# Learned estimates of DFT results (not calculations)

Within ML-r²SCAN, amorphous Zr–Si–Ti–O (14.7 at.% Zr, 13.7 at.% Si, 5 at.% Ti and 66.7 at.% O) (remark: a learned potential made the glass) is found to have a static dielectric constant of 12.4.
amorphous Si–Ca–Al–O–N (19.9 at.% Si, 13.2 at.% Ca, 9.3 at.% Al, 38.6 at.% O and 19 at.% N) was studied in ML-r²SCAN (remark: a learned potential made the glass), where its static dielectric constant equals 9.5.
amorphous Si–Ba–B–O–N (22.1 at.% Si, 13.4 at.% Ba, 3.9 at.% B, 54.5 at.% O and 6.1 at.% N) was studied in ML-r²SCAN (remark: a learned potential made the glass), where its static dielectric constant equals 8.8.
Within ML-r²SCAN, amorphous Ta39N36Ti25 oxynitride with 33% N (remark: a learned potential made the glass) is found to have a static dielectric constant of 24.1.
Within ML-r²SCAN, amorphous Ge44W42Si14 oxide (remark: a learned potential made the glass) is found to have a static dielectric constant of 6.88.
amorphous Ta–La–Si–O (15.8 at.% Ta, 9 at.% La, 7.4 at.% Si and 67.8 at.% O) was studied in ML-r²SCAN (remark: a learned potential made the glass), where its static dielectric constant equals 15.7.
Within ML-r²SCAN, amorphous Si80Hf20 oxynitride with 55% N (remark: a learned potential made the glass) is found to have a static dielectric constant of 9.0.
amorphous In–Sn–B–O (19.4 at.% In, 13.1 at.% Sn, 4.9 at.% B and 62.6 at.% O) was studied in ML-r²SCAN (remark: a learned potential made the glass), where its static dielectric constant equals 14.6.
amorphous Hf87La8Si5 oxide was studied in ML-r²SCAN (remark: a learned potential made the glass), where its static dielectric constant equals 18.7.
amorphous Ta–Al–Zr–Si–O (18.8 at.% Ta, 7.2 at.% Al, 4.1 at.% Zr, 1.3 at.% Si and 68.6 at.% O) was studied in ML-r²SCAN (remark: a learned potential made the glass), where its static dielectric constant equals 15.1.
amorphous Sn47Zn22Si23Sb8 oxide was studied in ML-r²SCAN (remark: a learned potential made the glass), where its static dielectric constant equals 11.7.
amorphous Zr–Ti–O (20.7 at.% Zr, 12.7 at.% Ti and 66.7 at.% O) was studied in ML-r²SCAN (remark: a learned potential made the glass), where its static dielectric constant equals 25.9.
amorphous Si–Ga–O (22.4 at.% Si, 13.1 at.% Ga and 64.5 at.% O) was studied in ML-r²SCAN (remark: a learned potential made the glass), where its static dielectric constant equals 5.58.
Within ML-r²SCAN, amorphous GeTeSeS (atomic ratio Ge:Te:Se:S = 49:24:18:9) (remark: a learned potential made the glass) is found to have a static dielectric constant of 25.0.
amorphous Ga49Zn31Al20 oxide was studied in ML-r²SCAN (remark: a learned potential made the glass), where its static dielectric constant equals 11.0.
amorphous As3Sb2 was studied in ML-r²SCAN (remark: a learned potential made the glass), where its static dielectric constant equals 29.5.
amorphous Fe92Zr8 oxynitride with 65% N was studied in ML-r²SCAN (remark: a learned potential made the glass), where its static dielectric constant equals 18.7.
Within ML-r²SCAN, amorphous Si–Zr–B–Al–O (17.9 at.% Si, 9.7 at.% Zr, 4.1 at.% B, 2.8 at.% Al and 65.5 at.% O) (remark: a learned potential made the glass) is found to have a static dielectric constant of 7.17.
Within ML-r²SCAN, amorphous La–Ti–Hf–Sc–O (15.6 at.% La, 11.6 at.% Ti, 7.6 at.% Hf, 1.4 at.% Sc and 63.8 at.% O) (remark: a learned potential made the glass) is found to have a static dielectric constant of 23.2.
Within ML-r²SCAN, amorphous ZnSiSeS (atomic ratio Zn:Si:Se:S = 18:22:44:16) (remark: a learned potential made the glass) is found to have a static dielectric constant of 7.9.
Within ML-r²SCAN, amorphous NiCNH (atomic ratio Ni:C:N:H = 39:41:14:6, 2.191 g/cc) (remark: a learned potential made the glass) is found to have a static dielectric constant of 13.3.
amorphous Si–Sr–Mg–O (21.9 at.% Si, 15.6 at.% Sr, 1.6 at.% Mg and 60.9 at.% O) was studied in ML-r²SCAN (remark: a learned potential made the glass), where its static dielectric constant equals 8.3.
Within ML-r²SCAN, amorphous Si–Mg–O–N (28.5 at.% Si, 13.4 at.% Mg, 33.1 at.% O and 25 at.% N) (remark: a learned potential made the glass) is found to have a static dielectric constant of 8.1.
amorphous InGeAsSb (atomic ratio In:Ge:As:Sb = 45:7:21:27) was studied in ML-r²SCAN (remark: a learned potential made the glass), where its static dielectric constant equals 28.5.
amorphous PTeS (atomic ratio P:Te:S = 26:19:55) was studied in ML-r²SCAN (remark: a learned potential made the glass), where its static dielectric constant equals 10.9.
Within ML-r²SCAN, amorphous Si–Ge–O (20 at.% Si, 13.3 at.% Ge and 66.7 at.% O) (remark: a learned potential made the glass) is found to have a static dielectric constant of 4.42.
Within ML-r²SCAN, amorphous La–Ti–O–N (32.8 at.% La, 8.2 at.% Ti, 46.1 at.% O and 13 at.% N) (remark: a learned potential made the glass) is found to have a static dielectric constant of 26.8.
amorphous Sn–Al–In–O (15.8 at.% Sn, 12.5 at.% Al, 8.5 at.% In and 63.2 at.% O) was studied in ML-r²SCAN (remark: a learned potential made the glass), where its static dielectric constant equals 13.2.
amorphous Ta41Ti37B22 oxide was studied in ML-r²SCAN (remark: a learned potential made the glass), where its static dielectric constant equals 17.7.
amorphous Ga oxynitride with 28% N was studied in ML-r²SCAN (remark: a learned potential made the glass), where its static dielectric constant equals 12.1.
Within ML-r²SCAN, amorphous Si–K–P–O (24.7 at.% Si, 9.4 at.% K, 3.4 at.% P and 62.5 at.% O) (remark: a learned potential made the glass) is found to have a static dielectric constant of 5.18.
Within ML-r²SCAN, amorphous Zr–Ta–Hf–O (15.1 at.% Zr, 10.7 at.% Ta, 5.7 at.% Hf and 68.5 at.% O) (remark: a learned potential made the glass) is found to have a static dielectric constant of 21.2.